Surrogate-model predictions

formula & method & work of interfacial separation [J/m^2] \\
\hline
MoN(10$\bar{1}$1)/Tb(10$\bar{1}$0) interface & estimated r2SCAN+rVV10 & 3.98 \\
I41md NbAs(001) on R-3m PdCoO2(01-12) & estimated r2SCAN+rVV10 & 3.81 \\